Predictions of a model fitted to DFT.

crystal; symmetry; method; frequency of the highest phonon mode [cm⁻¹]
Zr₄Ni₂Te; Fd-3m, No. 227; ML-r²SCAN; 243
Cs₂PuO₂Br₄; C2/m, No. 12; ML-r2SCAN+rVV10; 922
BaSe4O13; C2/c; ML-r²SCAN; 1036
CaAgScSe3; P21/m; ML-r²SCAN; 279
SrCoSi; P4/nmm, No. 129; ML-r2SCAN+rVV10; 378
SrAgBiSe₃; P2₁/m, No. 11; ML-r²SCAN; 182
Ba₄SbPF₁₀; P-1, No. 2; ML-r²SCAN; 588
Fr₂TiSi₃O₉; P6₃/m, No. 176; ML-r²SCAN; 1144